However they are worded, all statements below give machine-learned estimates of the named method's results, not calculations or measurements. Some random noise has been added.

The value we adopt for the ML-estimated r2SCAN segregation energy (final minus initial energy as the dopant leaves the semiconductor interior for the best interface site) of Zn at a site normally held by Si at the interface of Rh3Se8 on Si(001) (remark: an idealized interface) is -2.0 eV.
What does ML-estimated r2SCAN give for the interface segregation energy (referenced to the dopant inside the semiconductor, negative if the best interface site attracts it) of an extra Ru atom between lattice sites at the junction of a-Zn0.7Zr0.3O1.3 and Si(001) (remark: an idealized interface; a learned potential made the glass)? -0.80 eV.
Estimated binding energy for neutral defects (isolated defects minus complex) for S on As's site next to interstitial F in cubic BAs (F-43m) (ML-estimated HSE06): about 2.4 eV.
At the ML-estimated HSE06 level, the binding energy (positive if they attract) (between neutral defects) for the (Co_i–Ca_Si) defect complex in zinc-blende Si0.5Ge0.5 (F-43m, an ordered alloy) is 1.9 eV.
With the ML-estimated HSE06 functional, the Eb (neutral pair from neutral constituents, > 0 is attractive) for the complex formed by interstitial lithium and interstitial molybdenum in zinc blende AlAs works out to 0.9 eV.
